Surrogate-model predictions

Formula & Symmetry & Case & Method & Migration barrier [eV] \\
\hline
SiC & P63mc & Ta migration by the interstitial mechanism, 4H, charge +2 & ML-DFT-r2SCAN & 2.18 \\
Ga2O3 & C2/m & Sb migration by the vacancy mechanism, β-phase, on Ga's site, paired with a vacancy of Ga, charge -3 & ML-estimated DFT-r2SCAN & 2.41 \\
hafnium(IV) silicate (HfSiO₄) & I4₁/amd & Moᵢ migration, zircon-type, charge state +3 & estimated DFT-HSE06 & 1.31 \\
LaAlO3 & R-3c & Ag migration by the interstitial mechanism, rhombohedral, charge 0 & ML-DFT-r2SCAN & 1.26 \\
tin(IV) oxide (SnO₂) & P4₂/mnm & Feᵢ migration, rutile, charge state +2 & surrogate DFT-r2SCAN & 0.62 \\
cadmium(II) telluride (CdTe) & F4̄3m & Ruᵢ migration, zinc-blende, charge state 0 & ML-estimated DFT-HSE06 & 0.82 \\
strontium titanium trioxide (SrTiO₃) & I4/mcm & Iᵢ migration, tetragonal, charge state +1 & ML-predicted DFT-r2SCAN & 1.4 \\
hafnium(IV) oxide (HfO₂) & Pca2₁ & Crᵢ migration, polar orthorhombic, charge state +2 & ML-estimated DFT-HSE06 & 2.82 \\
TiSi2 & Fddd & Zn migration by the vacancy mechanism, C54, on Si's site, paired with a vacancy of Si & estimated DFT-r2SCAN & 1.09 \\
C & Fd-3m & Zr migration by the interstitial mechanism, diamond-cubic, charge +2 & surrogate DFT-HSE06 & 2.65 \\
titanium(III) nitride (TiN) & Fm3̄m & V_{N}-mediated Pd_{N} diffusion, rock-salt & estimated DFT-r2SCAN & 3.35 \\
La2O3 & P-3m1 & S migration by the interstitial mechanism, hexagonal, charge 0 & ML-DFT-r2SCAN & 0.89 \\
ordered In₀.₅Ga₀.₅As & P4̄m2 & Ruᵢ migration, ordered zinc-blende, charge state +2 & ML-predicted DFT-r2SCAN & 0.86 \\
yttrium aluminium garnet (Y₃Al₅O₁₂) & Ia3̄d & Biᵢ migration, garnet, charge state +3 & estimated DFT-r2SCAN & 1.46 \\